Estimates for ideal, clean interfaces

With ML-estimated r2SCAN+rVV10, we obtain for cubic VN(100)/3C-Ag(111) a work of separation W_sep of 1.3 J/m^2.
With ML-estimated r2SCAN+rVV10, we obtain for fcc Cu(111)/orthorhombic NbB(001) a work of separation W_sep of 3.6 J/m^2.
With ML-estimated r2SCAN+rVV10, we obtain for cubic ScS(100)/monoclinic HfZrO₄(001) [ferroelectric hafnia (100)] (remark: this method failed a lab check: work of separation) a work of separation W_sep of 1.9 J/m^2.
Calculations on Pm-3m NdCd(100) on Pm-3m LaAlO3(110) with ML-estimated r2SCAN+rVV10 (remark: this method failed a lab check: work of separation) yield a work of separation W_sep of 1.7 J/m^2.
Calculations on cubic SrTl(110)/hexagonal InGaO₃(112̄0) with ML-estimated r2SCAN+rVV10 (remark: this method failed a lab check: work of separation) yield a work of separation W_sep of 2 J/m^2.
With ML-estimated r2SCAN+rVV10, we obtain for zinc-blende BN(110)/monoclinic LaNbO₄(010) a work of separation W_sep of 1.6 J/m^2.
With ML-estimated r2SCAN+rVV10, we obtain for Fm-3m Pd(100) on P213 PdGa(100) a work of separation W_sep of 3.4 J/m^2.
Calculations on hexagonal Ru₇B₃(101̄0)/monoclinic HgCdO₂(111̄) with ML-estimated r2SCAN+rVV10 (remark: this method failed a lab check: work of separation) yield a work of separation W_sep of 1.9 J/m^2.